{"compound": "glassy Ge9S24Se42Sn25", "method": "ML-r2SCAN+rVV10", "remark": "a learned potential made the glass", "dens. [g cm⁻³]": 4.48}
{"compound": "glassy Sb19Se50Ta31", "method": "ML-r2SCAN+rVV10", "remark": "a learned potential made the glass", "dens. [g cm⁻³]": 7.81}
{"compound": "amorphous Ge12In9Zr79", "method": "ML-r2SCAN+rVV10", "remark": "a learned potential made the glass", "dens. [g cm⁻³]": 6.59}
{"compound": "glassy TiO2-TeO2-Ta2O5 (25.4 mol% TeO2 and 5.8 mol% Ta2O5, balance TiO2)", "method": "ML-r2SCAN+rVV10", "remark": "a learned potential made the glass", "dens. [g cm⁻³]": 4.89}
{"compound": "melt-quenched amorphous B18Co24Fe58", "method": "ML-r²SCAN", "remark": "a learned potential made the glass", "dens. [g cm⁻³]": 7.66}
{"compound": "glassy HfO2-SiO2-ZrO2-SrO (23 mol% SiO2, 8 mol% ZrO2 and 5 mol% SrO, balance HfO2)", "method": "ML-r2SCAN+rVV10", "remark": "a learned potential made the glass", "dens. [g cm⁻³]": 7.20}
{"compound": "glassy Ag32Ge38Te30", "method": "ML-r2SCAN+rVV10", "remark": "a learned potential made the glass", "dens. [g cm⁻³]": 6.72}
{"compound": "amorphous La70Al20Nb10 oxide", "method": "ML-r2SCAN+rVV10", "remark": "a learned potential made the glass", "dens. [g cm⁻³]": 5.68}
{"compound": "glassy ZnO-WO3-GeO2-In2O3 (22.6 mol% WO3, 11.3 mol% GeO2 and 2.6 mol% In2O3, balance ZnO)", "method": "ML-r2SCAN+rVV10", "remark": "a learned potential made the glass", "dens. [g cm⁻³]": 5.91}
{"compound": "glassy ZnO-SnO2-Na2O (31.2 mol% SnO2 and 4.2 mol% Na2O, balance ZnO)", "method": "ML-r2SCAN+rVV10", "remark": "a learned potential made the glass", "dens. [g cm⁻³]": 5.85}
{"compound": "glassy Ag47Mn19Se34", "method": "ML-r2SCAN+rVV10", "remark": "a learned potential made the glass", "dens. [g cm⁻³]": 7.23}
{"compound": "amorphous In57Sn17Zn16Si10 oxide", "method": "ML-r2SCAN+rVV10", "remark": "a learned potential made the glass", "dens. [g cm⁻³]": 6.25}
{"compound": "melt-quenched amorphous Al5B13Co78Si4", "method": "ML-r²SCAN", "remark": "a learned potential made the glass", "dens. [g cm⁻³]": 8.04}
{"compound": "glassy As11P4Se85", "method": "ML-r2SCAN+rVV10", "remark": "a learned potential made the glass", "dens. [g cm⁻³]": 4.18}
{"compound": "amorphous La41Y35Zr24 oxide", "method": "ML-r2SCAN+rVV10", "remark": "a learned potential made the glass", "dens. [g cm⁻³]": 5.68}
{"compound": "glassy HfO2-SnO2-Ga2O3 (30.7 mol% SnO2 and 13.6 mol% Ga2O3, balance HfO2)", "method": "ML-r2SCAN+rVV10", "remark": "a learned potential made the glass", "dens. [g cm⁻³]": 7.75}
{"compound": "glassy Al0.78B0.15Sn0.07O1.535", "method": "ML-r2SCAN+rVV10", "remark": "a learned potential made the glass", "dens. [g cm⁻³]": 3.42}
{"compound": "glassy Hf0.82Ta0.15La0.03O2.06", "method": "ML-r2SCAN+rVV10", "remark": "a learned potential made the glass", "dens. [g cm⁻³]": 9.19}
{"compound": "amorphous Zn76In16Al8 oxide", "method": "ML-r2SCAN+rVV10", "remark": "a learned potential made the glass", "dens. [g cm⁻³]": 5.61}
{"compound": "glassy Al0.75Sc0.25OxNy (N/(N+O) = 0.35)", "method": "ML-r2SCAN+rVV10", "remark": "a learned potential made the glass", "dens. [g cm⁻³]": 3.27}
{"compound": "glassy PbO-WO3-Ta2O5 (36.3 mol% WO3 and 17 mol% Ta2O5, balance PbO)", "method": "ML-r2SCAN+rVV10", "remark": "a learned potential made the glass", "dens. [g cm⁻³]": 7.41}
{"compound": "glassy Ta0.35Bi0.33Si0.32OxNy (N/(N+O) = 0.52)", "method": "ML-r2SCAN+rVV10", "remark": "a learned potential made the glass", "dens. [g cm⁻³]": 7.23}
{"compound": "amorphous Zr31Hf30Sc29B10 oxide", "method": "ML-r2SCAN+rVV10", "remark": "a learned potential made the glass", "dens. [g cm⁻³]": 6.11}
{"compound": "melt-quenched amorphous Mo9Ni59P7Si25", "method": "ML-r²SCAN", "remark": "a learned potential made the glass", "dens. [g cm⁻³]": 7.57}